Surrogate-model predictions

I4/m Ba2CaWO6(110) on F-43m CdS(100) was studied in ML-estimated r²SCAN+rVV10, where its work of separation equals 1.19 J/m².